ML estimates for real and hypothetical materials.

With ML-r2SCAN+rVV10, we obtain for cubic cobalt monosilicide (110) on rhombohedral aluminum carbide (0001) (remark: this method failed a lab check) a work of separation of 1.25 J/m^2.
Calculations on cubic rubidium chloride (110) on cubic SiGe(110), lattice match 2 with ML-r2SCAN+rVV10 (remark: this method failed a lab check) yield a work of separation of 0.36 J/m^2.